ML estimates for known or invented materials (not calculations)

Q: What does ML-r²SCAN give for Re<sub>3</sub>NiIr<sub>3</sub>Pd [P-6m2]?
A: The formation enthalpy is -0.08 eV per atom.

Q: What does ML-r²SCAN give for Ba<sub>8</sub>InAgSn [Pm-3m]?
A: The formation enthalpy is -0.33 eV per atom.

Q: What does ML-r2SCAN+rVV10 give for Sc<sub>2</sub>Hg<sub>2</sub>O [P4/mmm]?
A: The formation enthalpy is -1.58 eV per atom.

Task: estimate the ML-r²SCAN result for EuSb2O6 [P-31m].
Answer: formation enthalpy -2.06 eV per atom